At the ML-r2SCAN meta-GGA level, SrGaAsTe (Cmc21) shows a high-frequency dielectric constant ε∞ (r2SCAN) of 9.0. At the ML-RPBE level, the (114) surface of MnRhCu2 (P4/mmm) shows an Ead of S using RPBE of -1.68 eV. At the ML-HSE06 hybrid DFT level, a Sr dopant on a H site (Sr_{H}) in C12H13N5O2 (#2) (remark: further charges may be stable) shows a transition level ε(0/+) measured from the VBM of 2.39 eV. According to ML-r2SCAN+rVV10, Gd2TlInICl7 (#6) has an isotope-pure κph at T = 300 K, averaged over directions (BTE, r2SCAN) of 0.37 W/m-K. At the ML-r2SCAN+rVV10 level, the Ag(100)/1L-HfS2 contact shows an unrelaxed work of separation W_sep of 0.78 J/m². At the ML-r2SCAN meta-GGA level, InAs(100) with a HfC overlayer shows a γ_int of 0.83 J/m². At the ML-r2SCAN with hybrid band edges level, amorphous HfO2 on monolayer WSe2 (remark: a learned potential made the glass; this method failed a lab check) shows a conduction band discontinuity (HfO2 relative to WSe2) of 1.53 eV. According to ML-r2SCAN meta-GGA, amorphous Zr42Al41La17 oxynitride with 20% N (remark: a learned potential made the glass) has a dielectric constant κ (static) of 19.2. According to ML-r2SCAN+rVV10, a (010) slab of Ba9Lu4In12P22 (#31) has a surface energy per unit area of 0.82 J/m². According to ML-r2SCAN+rVV10, La5Y5Sc6P16 (#160) has a K0 of 86 GPa. According to ML-r2SCAN+rVV10, a-S10Te59Sb31 (remark: a learned potential made the glass) has a ρ of 5.64 g cm⁻³. According to ML-HSE06 with spin-orbit coupling, GaAsSe (#215) has an estimated electronic band gap of 1.37 eV. At the ML-DFT (PBEsol) level, Ti2In3GeRh6 (#65) shows a K0 of 189 GPa. According to ML-r2SCAN+rVV10, R-3m RbTbSe2(10-14) on R-3m NaLuS2(10-14) (remark: this method failed a lab check) has a work of interfacial separation of 0.87 J/m². At the ML-HSE06 + spin-orbit coupling level, In0.25Ga0.75Sb/In0.0625Al0.9375As on InP(001) (remark: this method failed a lab check) shows a conduction band discontinuity ΔEc (positive if higher in In0.0625Al0.9375As) of -0.07 eV. At the ML-r2SCAN+rVV10 with HSE06 band edges level, Gd3BiO3(001) (C2/m) with a Na2Se(111) (Fm-3m) overlayer (remark: 4f levels left out) shows a valence band discontinuity ΔEv (positive if higher in Na2Se) of -3.42 eV. According to ML-r2SCAN+rVV10, a (110) slab of ScBi2BN4 (#26) has a VBM depth below vacuum of 4.36 eV. At the ML-r2SCAN meta-GGA level, amorphous Zn81Sc19 oxide (remark: a learned potential made the glass) shows a dielectric constant κ (static) of 13.9. According to ML-r2SCAN and HSE06, Y2Ba2O5 (Pbcm) has an optical permittivity ε_opt of 3.64. At the ML-r2SCAN meta-GGA level, Fr2KGa3F12 (P21) shows a K0 of 34.3 GPa. At the ML-r2SCAN+U level, a (121) slab of calcium titanate (#62) shows a VBM depth below vacuum of 6.75 eV. According to ML-r2SCAN meta-GGA, a (11-3) slab of La6NiTe5 (#12) has an E_vac − EF of 2.90 eV. According to ML-r2SCAN meta-GGA, BaMgNiH4 (P213) has a static dielectric constant of 16.6. At the ML model of the study of adsorption in HSE06+D4 (starting from r2SCAN's structures) level, a (201) slab of chromium tantalate (#10) shows a H adsorption energy (HSE06+D4) of -0.69 eV. At the ML-HSE06 hybrid DFT level, Cs3Y3USe8 (#166) shows an estimated electronic band gap of 2.33 eV. At the ML-r2SCAN meta-GGA level, Cu alloyed with Ge (T = 500 K) shows a ΔG_seg (bulk → GB) of -0.39 eV. At the ML-HSE06 hybrid DFT level, a F dopant on a Se site (F_{Se}) in Ag2BeSnSe4 (#82) (remark: further charges may be stable) shows a transition level ε(0/+) measured from the VBM of 0.59 eV. At the ML-r2SCAN with HSE06 band edges level, a N dopant on an O site (N_{O}) in CaPdP2O7 (#74) (Δμ at the growth limit of lowest defect ΔHf) (remark: further charges may be stable) shows an energy of defect formation with the Fermi level at the gap centre of 3.31 eV. At the ML-r2SCAN meta-GGA level, the CoRe–a-HfO2 interface (remark: a learned potential made the glass) shows an unrelaxed work of separation of 2.51 J/m². At the ML-r2SCAN+rVV10 with HSE06 band edges level, the Cu(111)/SiO2(111) (α-cristobalite structure) interface shows an n-type barrier height of 4.81 eV. At the ML-r2SCAN meta-GGA level, a neutral N vacancy (V_{N}) in Sc3AsN2 (#194) (N-rich) shows a defect formation energy of 4.13 eV. According to ML-r2SCAN+rVV10 with HSE06 band edges, a Br dopant on a Se site (Br_{Se}) in AgCd2GaSe4 (#121) (Δμ at the growth limit of lowest defect ΔHf) (remark: further charges may be stable) has an energy of defect formation with the Fermi level at the gap centre of 0.48 eV.